Estimates, from a fitted model

compound | ML-estimated thermal conductivity [W/mK]
Ba2LuTaO6: 3.8
SrCS3: 1.0
KSc(WO4)2 [C2/c]: 2.9
Zn0.46Mg0.54Se: 4.7
Ti3S4: 2.9
Cu12Bi4S13: 0.54
Li9Te5Tl: 1.6
Cs6Sm3Sb5: 0.75
RuSi0.56Ge0.44: 6.7
TaTl3O4: 1.2
Na9CaAgP4: 1.3
SmSb12Ru4: 2.3
BaCu2P2F16: 1.4
Cs4ZnCl6: 0.51
Sr3BiSbO3 [P6_3/mmc, No. 194]: 1.3
NiPt2: 74
Fe0.153ZrPb0.017Se2: 2.1
Se3.7S0.3K7As: 0.74
MgAl2Te4: 2.3
Yb3O4: 4.8
H5C6SBr3: 1.9
Er0.2Dy0.8Ni2P2: 25
Sm3Ga5S12: 1.5
La0.25B1.75PdO4 [I-42d, No. 122]: 8
Eu2Sn2S5: 1.1
Sc0.28Yb1.72Ge2O7: 3.6
TlAg9Se5: 0.19
Sr3Ga2P4: 2.2
NbCuO2: 11
Ba3Fe2F12: 2.1
ZnGePAs [I-42d, No. 122]: 11
Ba3VS4: 1.3